Estimated by a model fitted to DFT

{"formula": "cubic YNi₂(111)/rhombohedral RhF₃(0001)", "xc": "ML-predicted r2SCAN+rVV10", "remark": "this method failed a lab check: work of separation", "ideal work of separation (W_sep) [J/m^2]": 6.02}
{"formula": "Cmce KO(110) on Pa-3 RuTe2(100)", "xc": "ML-predicted r2SCAN+rVV10", "ideal work of separation (W_sep) [J/m^2]": 0.55}
{"formula": "P42/mnm MoO2(001) on P6/mmm YCo5(10-10)", "xc": "ML-predicted r2SCAN+rVV10", "ideal work of separation (W_sep) [J/m^2]": 2.72}
{"formula": "cubic K(111)/orthorhombic YSi(010)", "xc": "ML-predicted r2SCAN+rVV10", "ideal work of separation (W_sep) [J/m^2]": 0.5}
{"formula": "orthorhombic FeB(110)/hexagonal Cr₂AlC(10-10)", "xc": "ML-predicted r2SCAN+rVV10", "ideal work of separation (W_sep) [J/m^2]": 2.53}
{"formula": "cubic Mo(100)/hexagonal Ti₂AlC(0001)", "xc": "ML-predicted r2SCAN+rVV10", "ideal work of separation (W_sep) [J/m^2]": 4.38}
{"formula": "trigonal Ag₂F(01-11)/cubic Ni(100)", "xc": "ML-predicted r2SCAN+rVV10", "ideal work of separation (W_sep) [J/m^2]": 2.25}
{"formula": "Pmmn CuTe(001) on I4/mmm Pt2Si(112)", "xc": "ML-predicted r2SCAN+rVV10", "ideal work of separation (W_sep) [J/m^2]": 0.96}
{"formula": "orthorhombic PtGe(001)/cubic NdHg(110)", "xc": "ML-predicted r2SCAN+rVV10", "ideal work of separation (W_sep) [J/m^2]": 2.36}
{"formula": "orthorhombic ScGe(111)/cubic Ir₂P(110)", "xc": "ML-predicted r2SCAN+rVV10", "ideal work of separation (W_sep) [J/m^2]": 3.01}
{"formula": "Fm-3m Pt(111) on I4/mmm Pt2Si(100)", "xc": "ML-predicted r2SCAN+rVV10", "ideal work of separation (W_sep) [J/m^2]": 3.56}
{"formula": "hexagonal TiB₂(10-11)/hexagonal Mg(10-11)", "xc": "ML-predicted r2SCAN+rVV10", "ideal work of separation (W_sep) [J/m^2]": 2.17}